Output of a DFT surrogate for known or invented materials (not simulated directly):

## cubic MnO7V2 (space group Pa-3)
ML-r2SCAN+U results
zero-point vibrational energy (ZPVE): 78 meV/atom

## orthorhombic GaNi2O5Sc (space group Cmc2_1)
ML-r2SCAN results
zero-point vibrational energy (ZPVE): 67.2 meV/atom